Rough figures, taken from calculations and perturbed at random

approximate HSE06 predicts that the Ca_Ga-Si_Ga complex in β-Ga2O3 has a depth of the +1/0 level below the CBM of 3.51 eV.
approximate HSE06 predicts that the nearest-neighbour pair of H at an interstitial site and a single Sr atom replacing Hf in HfO2 (Pca21) has a binding energy of the pair in charge state -3 of 0.49 eV.